Estimates for ideal, clean interfaces

Q: What does estimated r²SCAN+rVV10 give for a film of TiW(111) (Fd-3m) [bcc (111)] on Ta(111) (Im-3m)?
A: The work of separation is 6.91 J/m2.

Task: estimate the estimated r²SCAN+rVV10 result for a film of SrNb2O6(010) (P2_1/c) on SrN2O6(110) (Pa-3).
Answer: work of separation 0.77 J/m2

Q: What does estimated r²SCAN+rVV10 give for a film of Au(111) (Fm-3m) on SrMnO3(111) (Pm-3m) (remark: this method failed a lab check: work of separation)?
A: The work of separation is 1.11 J/m2.

Q: What does estimated r²SCAN+rVV10 give for a film of YZn(100) (Pm-3m) on NiTiO3(10-11) (R-3) (remark: this method failed a lab check: work of separation)?
A: The work of separation is 2.36 J/m2.

Task: estimate the estimated r²SCAN+rVV10 result for a film of ScAl3(111) (Pm-3m) on BaAg2(011) (Imma).
Answer: work of separation 1.46 J/m2

Task: estimate the estimated r²SCAN+rVV10 result for a film of PdSi(111) (Pnma) on Ti2GaN(0001) (P6_3/mmc).
Answer: work of separation 4.63 J/m2

Task: estimate the estimated r²SCAN+rVV10 result for a film of LaCu2(10-11) (P6/mmm) on BaNbO3(110) (Pm-3m).
Answer: work of separation 1.44 J/m2

Task: estimate the estimated r²SCAN+rVV10 result for Re(0001) in contact with Mo-ended cubic perovskite-type SrMoO3(001) (remark: this method has passed no lab check, and failed one on pairs that react).
Answer: work of separation 2.83 J/m2

Q: What does estimated r²SCAN+rVV10 give for a film of YNi2(100) (Fd-3m) on TaSb2(20-1) (C2/m)?
A: The work of separation is 2.5 J/m2.

Task: estimate the estimated r²SCAN+rVV10 result for a film of TiSe(10-10) (P6_3/mmc) on V3Si(100) (Pm-3n).
Answer: work of separation 2.69 J/m2

Q: What does estimated r²SCAN+rVV10 give for Mg(0001) on Nb2C(01−11) (anti-CdI2 structure) (remark: this method has passed no lab check, and failed one on pairs that react)?
A: The work of separation is 2.51 J/m2.

Task: estimate the estimated r²SCAN+rVV10 result for a film of NbIr3(100) (Pm-3m) on Cu6Sn5(001) (C2/c).
Answer: work of separation 3.86 J/m2